Formula, Symmetry, System, Theory, Remark, Result
amorphous hafnium silicon aluminum oxynitride (Hf0.66Si0.21Al0.13O0.988N0.632), -, -, ML-r²SCAN+rVV10, a learned potential made the glass, ΔE_form -2.69 eV atom⁻¹
HfN(100) on top of BaGeO3(001), -, -, ML-r²SCAN+rVV10, this method failed a lab check, work of separation per unit area 1.02 J/m^2
amorphous SiO2/HfO2 interface modified by an oxide layer of 50 at.% Mg and 50 at.% Sn on a cation basis, -, -, ML-DFT (r2SCAN), a learned potential made the glass; this method failed a lab check; the HfO2 is largely crystalline, threshold voltage shift ΔVth -0.164 V
SnS2, P-3m1, Mn on Sn's site, ML-hybrid DFT (HSE06), further charges may be stable, E(0/−1) - E_VBM 1.59 eV
film of SbY on a-HfSiO4, -, -, ML-DFT (r2SCAN), a learned potential made the glass, work of adhesion Wad for rigid separation 1.34 J/m^2
V3CrB4, Pmm2, "neutral B vacancy, B-rich", ML-DFT (r2SCAN), -, energy of formation 2.45 eV
PrB6(111)/CdO(100), -, -, ML-r²SCAN+rVV10 with HSE06 band edges, this method failed a lab check; 4f levels left out, electron barrier height -1.05 eV
Be2B2O5, "Imm2, no. 44", -, ML-DFT (r2SCAN), -, predicted bandgap 6.55 eV
Pd3Au3SnSi2, "P-6, no. 174", (11-21) slab, an ML model of the study of adsorption in HSE06 (starting from r²SCAN+rVV10's structures), -, HSE06 ΔE_ads(O) 0.00 eV
P-doped Rh at 550 K, -, -, ML-DFT (r2SCAN), -, grain-boundary segregation free energy ΔG_seg -1.49 eV
amorphous Al0.48La0.32Hf0.2Ox, -, -, ML-r²SCAN with HSE06's shift, a learned potential made the glass; this method failed a lab check, predicted optical band gap (Tauc) 5.81 eV
MgGeO3, "R-3, no. 148", Ge_i defect, ML-DD-RSH-CAM, further charges may be stable, E(+1/0) - E_VBM 5.86 eV
La6Sn3Se4O24, Imm2, O vacancy, ML-hybrid DFT (HSE06), further charges may be stable, E(0/−1) - E_VBM 2.99 eV
Li2PdSe3, "C2/m, no. 12", (20-1) slab, ML-r²SCAN+rVV10, -, surface energy per unit area 0.49 J/m^2
Zn3TeS2, "Cc, no. 9", "S_Te defect, growth conditions giving the lowest defect formation energy", ML-r²SCAN with HSE06 band edges, further charges may be stable, defect formation energy E^f for a mid-gap Fermi level 0.04 eV
amorphous P0.85Fe0.15 (2.933 g/cc), -, -, ML-DFT (r2SCAN), a learned potential made the glass, static relative permittivity 19.7